Surrogate-model predictions for real and hypothetical materials (not calculations).

Task: estimate the ML-HSE06 with spin-orbit coupling result for ScTeS (P-1, #2).
Answer: estimated E_g 0.55 eV

Q: What does ML-DD-r2SCANH with spin-orbit coupling give for Sr23Hf4CaO32 (Cmmm, #65)?
A: The estimated E_g is 6.44 eV.

Q: What does ML-HSE give for ErBiW2O9 (Fmm2, #42) (remark: 4f levels left out)?
A: The estimated E_g is 4.42 eV.

Task: estimate the ML-HSE result for K2InIO6 (Fm-3m, #225).
Answer: estimated E_g 1.50 eV

Task: estimate the ML-HSE result for KMoTeO6 (P-31c, #163).
Answer: estimated E_g 1.77 eV

Q: What does ML-HSE give for CuTcOTe (R3m, #160)?
A: The estimated E_g is 0.00 eV.

Task: estimate the ML-HSE result for MgMnNbO6 (P42nm, #102).
Answer: estimated E_g 0.17 eV

Task: estimate the ML-HSE result for Ba3CaSnO6 (R-3c, #167).
Answer: estimated E_g 4.71 eV

Q: What does ML-GW (G0W0 from r2SCAN) give for CsInNb2O7 (I-4, #82)?
A: The estimated E_g is 5.39 eV.

Q: What does ML-HSE give for Cr2In9P13 (R3m)?
A: The estimated E_g is 0.12 eV.

Q: What does ML-HSE give for Li7TaO6 (Imma, #74)?
A: The estimated E_g is 5.75 eV.

Task: estimate the ML-HSE06+D3 result for Be2Sn3Se8 (C2/m).
Answer: estimated E_g 0.74 eV

Q: What does ML-HSE give for Ba2NiPoO6 (C2/m, #12)?
A: The estimated E_g is 1.79 eV.

Q: What does ML-HSE give for In4GaSb5 (R3m)?
A: The estimated E_g is 0.21 eV.

Q: What does ML-HSE give for Y2CuAcO2 (P63/mmc)?
A: The estimated E_g is 0.00 eV.

Q: What does ML-DD-r2SCANH give for Dy2Hf2O7 (Fd-3m) (remark: 4f levels left out)?
A: The estimated E_g is 5.70 eV.

Q: What does ML-HSE give for Sr2CaIn2P4 (C2/m, #12)?
A: The estimated E_g is 1.14 eV.

Task: estimate the ML-HSE result for SnSbO2 (C2/m).
Answer: estimated E_g 0.00 eV

Task: estimate the ML-HSE result for CsAuI2 (C2/m).
Answer: estimated E_g 3.72 eV

Task: estimate the ML-HSE result for LiMnICl6 (C2).
Answer: estimated E_g 1.32 eV

Task: estimate the ML-HSE result for Cr2TeSe2 (Immm).
Answer: estimated E_g 0.00 eV

Task: estimate the ML-HSE result for Sn7SiS5 (C2/m, #12).
Answer: estimated E_g 0.06 eV

Q: What does ML-HSE give for DyAg(C2Te4)(STe4)·H2Te (C2/m) (remark: 4f levels left out)?
A: The estimated E_g is 0.64 eV.

Q: What does ML-HSE give for Y2Al2Ge (Cmcm, #63)?
A: The estimated E_g is 0.00 eV.